Estimated by a model fitted to DFT

In(101) on top of HfSi2(101) (C49 structure) was studied in surrogate r2SCAN+rVV10 (remark: this method has passed no lab check, and failed one on pairs that react), where its interfacial cleavage energy equals 1.47 J/m^2.
Within surrogate r2SCAN+rVV10, tetragonal TaO2(110) deposited on cubic ScAl3(111) is found to have a work of separation (WoS) of 1.87 J/m^2.
P-6m2 TaN(11-20) on Pm-3m YZn(110) was studied in surrogate r2SCAN+rVV10, where its work of separation (WoS) equals 4.05 J/m^2.
Within surrogate r2SCAN+rVV10, body-centered cubic V(100) deposited on body-centered cubic Na(110) is found to have a work of separation (WoS) of 1.01 J/m^2.